Estimates, from a fitted model

Columns: ML-estimated direct band gap [electronvolts]; ML-estimated thermal conductivity [W/(m K)]; ML-estimated CTE [10⁻⁶ K⁻¹]
cubic Ga0.01AsB0.99 (#216), 3.4, 665, 3.9
Pb0.4Sr0.6Ti0.995Mn0.005O3, 3.6, 2.64, 9.6
CaCu3Ti4S9O3, 0.9, 1.25, 11.9
V2Ga2O7 (Fd-3m), 2.2, 3.21, 9.5
SrCaZnP2, 2.0, 2.51, 13.2
Sr3ErMg6P7, 2.3, 2.66, 12.2
trigonal Na2RhC2 (#164), 1.3, 5.4, 21.5
Tb2STe4O14, 4.7, 1.11, 14.9
Mg3Ga1.19Bi0.81, 0.43, 6.1, 17.4
Nd2V2Na2S4O17, 3.1, 1.89, 13.7
Pb0.5Sr0.5Ti0.99Mn0.01O3, 3.5, 2.71, 9.2
ZnAl1.3Ga0.7O4, 6.1, 8.5, 7.1
Ta3Bi4SeF25, 4.5, 0.71, 19.7
Sn0.9In0.1S, 1.3, 0.74, 16.5
LaFeS3, 0.9, 1.58, 14.1
Cu0.7Ag0.3In5S8, 1.7, 2.61, 10.3
Cu2HgCdO4, 1.7, 3.23, 8.3
Si0.58Ge0.42O2, 7.0, 7.4, 9.9
Nd2CoS4, 1.2, 1.41, 13.5
CrP3Si3, 0.9, 6.1, 9.4
CdAg2SiS4, 3.0, 0.56, 6.7
Cs2Hg3O4, 2.8, 0.97, 20.9
Ta2Pd3S8, 1.2, 4.22, 12.6
CaAl12ZnC10, 2.7, 8.8, 8.3